Output of a DFT surrogate for possibly hypothetical materials

At the ML-HSE06 level, an antimony atom occupying a tellurium lattice site (Sb_Te) in zincblende MgTe (remark: further charges may be stable) shows a (+/0) defect level above the top of the valence band of 0.70 eV.
According to ML-r2SCAN+rVV10, amorphous Te₆₀Si₃₁Cu₉ (remark: a learned potential made the glass) has a formation energy E_f of 0.04 eV/atom.
According to ML-DD-RSH-CAM, a fluorine monovacancy (V_F) in ScYF₆ (space group R-3, rhombohedral) (remark: further charges may be stable) has an acceptor ionization energy (0/−) of 9.34 eV.
At the ML-r²SCAN level, the (11-1) surface of RbAlAs2S5 (space group P1) shows a surface energy γ of 0.24 J/m^2.
According to ML-r2SCAN+rVV10, amorphous Nb41Si35Al24 oxide (remark: a learned potential made the glass) has a density ρ of 3.26 g cm⁻³.
At the ML-r²SCAN level, Ti₃V₂N₆ (space group Cmcm, orthorhombic) shows an E_form of -1.52 eV/atom.
According to ML-r2SCAN+rVV10, MgHg₄S₅ (space group I-4, tetragonal) has an effective mass of electrons of 0.088 mₑ.
At the ML-r2SCAN+rVV10 with HSE06 band edges level, Tl(0001)/Y₂O₃(110) shows an electron Schottky barrier of 2.30 eV.
According to ML-r2SCAN+rVV10 with HSE06 band edges, a nitrogen atom occupying a tellurium lattice site (N_Te) in CdBeTe₂ (space group I-42d, tetragonal) (at the chemical potential limit most favorable to the defect) (remark: further charges may be stable) has a midgap formation energy of 2.58 eV.
According to ML-r2SCAN+rVV10, LiSO₃Cl (space group Imm2, orthorhombic) has an effective mass of electrons of 1.13 mₑ.
At the ML-r2SCAN+rVV10 level, amorphous As18S10Si46Se26 (remark: a learned potential made the glass) shows a density ρ of 3.24 g cm⁻³.
According to ML-r2SCAN+U+rVV10, a (210)-oriented surface of Pb₂NiF₆ (space group P4₂/ncm, tetragonal) has a VBM depth below vacuum of 7.08 eV.